Calculated results with some random noise added

Task: estimate the approximate HSE06 result for the N_O substitutional defect as a nearest neighbour of La on the Hf sublattice in HfZrO4 in Pc (an ordered alloy) (remark: La_Hf–N_O(+4) has rearranged away from the named sites; La_Hf–N_O(+4) may not be converged; the host may rearrange around N_O(+5); N_O(+5) may not be converged).
Answer: binding energy associated with La_Hf(-1) + N_O(+5) → La_Hf–N_O(+4) 1.01 eV

Task: estimate the approximate HSE06 result for the first-neighbour pair formed by Be occupying one Al site and the Sc_Al substitutional defect in wurtzite AlN.
Answer: charge-conserving binding energy for Be_Al(0) + Sc_Al(0) → Be_Al–Sc_Al(0) -0.08 eV

Task: estimate the approximate HSE06 result for the first-neighbour pair formed by Sr occupying one Zr site and Cl occupying one O site in monoclinic ZrO2 (remark: Cl_O–Sr_Zr(+1) has rearranged away from the named sites; the host may rearrange around Cl_O–Sr_Zr(+1)).
Answer: +3/+1 ionization level above the VBM 0.43 eV

Task: estimate the approximate HSE06 result for S on As's site next to Sn on Ga's site in cubic GaAs.
Answer: binding energy (positive if they attract) (Fermi level at mid-gap) -0.49 eV

Q: What does approximate HSE06 give for the In_Si-Te_Si pair in silicon?
A: The binding energy for all-neutral constituents is 1.69 eV.

Q: What does approximate HSE06 give for Sn on Zn's site next to Sn on Zn's site in wurtzite ZnO (remark: Sn_Zn–Sn_Zn(+4) may not be converged)?
A: The binding energy (Fermi level at the valence band's top) is -1.41 eV.

Task: estimate the approximate HSE06 result for an extra, interstitial hydrogen atom paired with a hydrogen atom at an interstitial site in cubic BN.
Answer: +2/0 thermodynamic level below the CBM 4.06 eV

Task: estimate the approximate HSE06 result for the first-neighbour pair formed by an empty Ga lattice site and Sn on the In sublattice in crystalline InGaZnO4, with Ga and Zn ordered in rows (remark: v_Ga(-2) can rearrange into a lower defect; v_Ga can rearrange into a lower defect).
Answer: binding energy associated with Sn_In(+1) + v_Ga(-2) → Sn_In–v_Ga(-1) 0.83 eV

Task: estimate the approximate r2SCAN result for Pt in interstitial configuration with charge +2 in YOF (rhombohedral) (remark: In r2SCAN the search met a form with two or more host atoms on other elements' sites, 2.5 eV under the path's top; The r2SCAN search in 96 sites also met a path whose top is at only about 2.0 eV).
Answer: migration enthalpy (within the (0 0 1) plane) 2.52 eV

Q: What does approximate HSE06 give for a complex of N occupying one O site and the K_Sn substitutional defect at nearest-neighbour separation in litharge-type SnO?
A: The pair binding energy at total charge -2 is -1.08 eV.

Task: estimate the approximate HSE06 result for As in place of one Ge atom next to a F_i interstitial in diamond-cubic Ge.
Answer: binding energy of the complex formed via As_Ge(+1) + F_i(-1) → As_Ge–F_i(0) 0.45 eV

Task: estimate the approximate HSE06 result for the Al_Si-La_Zr complex in zircon (ZrSiO4).
Answer: stabilization energy of the pair in Al_Si(-1) + La_Zr(-1) → Al_Si–La_Zr(-2) -0.41 eV

Q: What does approximate HSE06 give for a complex of substitutional Si on the Al sublattice and substitutional Y on the Al sublattice in α-Al2O3 (remark: Si_Al–Y_Al(-3) may not be converged; some electrons of Si_Al–Y_Al(-3) may be the host's own)?
A: The location of ε(-1/-3) above the valence band edge is 7.45 eV.

Q: What does approximate HSE06 give for a vacant Y site next to a H interstitial in C-type Y2O3 (remark: the host may rearrange around v_Y–H_i(+1))?
A: The energy lowering upon pairing, v_Y(0) + H_i(+1) → v_Y–H_i(+1) is 0.82 eV.

Q: What does approximate HSE06 give for scandium in place of one silicon atom paired with silicon at a carbon site in 4H-SiC?
A: The binding energy (positive if they attract) (Sc_Si(0) + Si_C(0) → Sc_Si–Si_C(0)) is 1.26 eV.

Task: estimate the approximate r2SCAN result for the interstitial P atom, q = +5 in LaAlO3 in R-3c (rhombohedral) (remark: r2SCAN's barrier changed by +0.54 eV from the smaller supercell to the larger, so it may not be converged in the cell's size).
Answer: diffusion barrier (in all three dimensions) 1.34 eV

Q: What does approximate HSE06 give for Al on Zn's site next to Cl on S's site in zinc-blende ZnS (remark: the host may rearrange around Al_Zn–Cl_S(0))?
A: The binding energy of the complex formed via Al_Zn(+1) + Cl_S(+1) + 2 e⁻ → Al_Zn–Cl_S(0) is 0.76 eV.

Q: What does approximate HSE06 give for the nearest-neighbour pair of Na substituting for Ca and O at a site normally held by F in fluorite CaF2 (remark: the host may rearrange around O_F(+2))?
A: The binding energy (positive if they attract) (Na_Ca(0) + O_F(+2) → Na_Ca–O_F(+2)) is 1.23 eV.

Task: estimate the approximate HSE06 result for the first-neighbour pair formed by substitutional Y on the Ti site and Y on the Ti sublattice in anatase TiO2.
Answer: binding energy (positive if they attract) (Y_Ti(0) + Y_Ti(0) → Y_Ti–Y_Ti(0)) 0 eV

Q: What does approximate r2SCAN give for vacancy-assisted N on O sites (with V_O) in charge state -1 in HfO2 in Pca21 (polar orthorhombic) (remark: The program warned of excitonic_instability at the lowest form or on the highest hop, so an electronic state may not be the lowest; At the highest saddle the closed shell isn't the lowest electronic state; If the spin changes on the way, to 2 unpaired electrons, the barrier in HSE06 could be as low as 3.03 eV)?
A: The hopping barrier for long-range diffusion (along [0 0 1]) is 2.84 eV.

Task: estimate the approximate HSE06 result for the Cl_Te-V_Zn pair in ZnTe in F-43m.
Answer: association energy for Cl_Te(+1) + v_Zn(0) → Cl_Te–v_Zn(+1) 0.72 eV

Task: estimate the approximate r2SCAN result for K(i) carrying total charge +1 in orthorhombic YF3.
Answer: hopping barrier for long-range diffusion (along [0 1 0]) 0.12 eV

Q: What does approximate HSE06 give for the F_O substitutional defect next to Ge on the Si sublattice in α-quartz SiO2 (remark: the host may rearrange around F_O(0))?
A: The energy released by the reaction F_O(0) + Ge_Si(0) → F_O–Ge_Si(0) is 1.33 eV.

Q: What does approximate HSE06 give for In occupying one Zn site next to an empty Zn lattice site in zinc-blende ZnSe (remark: the host may rearrange around In_Zn–v_Zn(+1))?
A: The thermodynamic charge transition level (+1/0) from the valence band is 0.16 eV.